These calculated values have been blurred a little, so none is exact

With approximate HSE06, we obtain for the (Nb_Ti + Al_Ti) complex in rutile (titanium dioxide) (remark: sensitive to the host's soft mode) a double donor level (2+/+) below Ec of 2.61 eV. With approximate HSE06, we obtain for the (Cu_i + Mg_Al) complex in α-alumina [R-3c, #167] (remark: Mg_Al–Cu_i can rearrange into a lower defect) a donor ionization energy (+/0) of 5.26 eV. Calculations on the (V_O + P_Si) complex in α-quartz silica [P3_221, #154] with approximate HSE06 (remark: the host may rearrange around P_Si–v_O(+2)) yield a double donor level (2+/+) below Ec of 6.72 eV. Calculations on V_W in tungstenite (tungsten disulfide) [P6_3/mmc, #194] with approximate HSE06 yield a double acceptor level (-/2-) below Ec of 0.34 eV. Calculations on the (V_W + Mo_W) complex in 2H-tungsten diselenide with approximate HSE06 yield an acceptor level (0/-) below Ec of 1.49 eV. With approximate HSE06, we obtain for the (Sc_Si + F_C) complex in 4H-silicon carbide an acceptor level (0/-) below Ec of 0.21 eV. Calculations on the (V_Se + Cl_Se) complex in sphalerite zinc selenide with approximate HSE06 (remark: the host may rearrange around Cl_Se–v_Se(+1)) yield a transition level (3+/+) below Ec of 1.62 eV. Calculations on the (F_i + F_i) complex in monoclinic InGaZnO4 (IGZO) [P2/m, #10] (an ordered alloy) with approximate HSE06 yield a transition level (0/2-) below Ec of 1.17 eV. With approximate HSE06, we obtain for the (N_i + Zr_Al) complex in wurtzite aluminum nitride a double donor level (2+/+) below Ec of 5.02 eV. Calculations on the (V_O + Hf_Al) complex in rhombohedral lanthanum aluminate [R-3c, #167] with approximate HSE06 yield an acceptor level (0/-) below Ec of 0.08 eV. With approximate HSE06, we obtain for the (Si_Zr + Mg_Zr) complex in monoclinic zirconia (remark: some electrons of Mg_Zr–Si_Zr(-3) may be the host's own) a triple acceptor level (2-/3-) below Ec of -0.32 eV. Calculations on the (H_i + Cd_Ga) complex in zinc-blende gallium phosphide with approximate HSE06 yield a transition level (0/2-) below Ec of 0.11 eV. Calculations on the (V_F + Na_Ca) complex in cubic calcium fluoride with approximate HSE06 yield a donor ionization energy (+/0) of 8.4 eV. With approximate HSE06, we obtain for the (V_B + Si_B) complex in h-boron nitride [P6_3/mmc, #194] (remark: Si_B–v_B(-3) may not be converged) a triple acceptor level (2-/3-) below Ec of -0.07 eV. Calculations on Co_i in diamond cubic silicon with approximate HSE06 yield a donor ionization energy (+/0) of 0.24 eV. Calculations on the (V_O + S_O) complex in monoclinic hafnium oxide with approximate HSE06 (remark: a level of S_O–v_O may be missing) yield a transition level (4+/2+) below Ec of 4.41 eV.